| compound | symmetry | case | functional | remark | result |
|---|---|---|---|---|---|
| ZnSe/MgS0.8125Se0.1875 on InP(110) | - | - | ML-HSE06+SOC | this method failed a lab check | valence band offset of ZnSe with respect to MgS0.8125Se0.1875 1.21 eV |
| Tl2CuI3 | Pnnm | - | ML-HSE06 hybrid DFT | - | predicted electronic band gap 2.62 eV |
| AgInO6Si2 | C2/c, monoclinic | - | ML-r2SCAN meta-GGA | - | effective mass of a hole (m*h) 8.2 mₑ |
| Al2As4La3PS9 | Pm, monoclinic | - | ML-HSE06 hybrid DFT | - | predicted electronic band gap 1.13 eV |
| Fm-3m BaO(100) on Amm2 KNbO3(010) | - | - | ML-r²SCAN+rVV10 with HSE06 band edges | - | valence band offset of BaO with respect to KNbO3 2.44 eV |
| Ga2O5Ta | P2_13, cubic | (210) face | ML-r2SCAN meta-GGA | - | surface formation energy 0.64 J/m^2 |
| Pd | Fm-3m | dilute Pt solute | ML-r2SCAN meta-GGA | - | solution energy referenced to the solute's elemental chemical potential -0.10 eV |
| Cl8Li3Na5 | R-3m, rhombohedral | - | ML-r2SCAN meta-GGA | - | E_form -2.09 eV per atom |
| AgGaSe3Zn | Cm, monoclinic | - | ML-r2SCAN meta-GGA | - | ε∞ (r2SCAN) 7.49 |
| CsF7K2Si | Cm, monoclinic | - | ML-r2SCAN meta-GGA | - | effective mass of a hole (m*h) 11.8 mₑ |
| Si0.63Ta0.28Y0.09Ox glass | - | - | ML-r2SCAN meta-GGA | a learned potential made the glass | formation energy -2.99 eV per atom |
| MnS | P63/mmc | - | ML-PBEsol+U | - | electronic part of the relative permittivity (εel) 8.9 |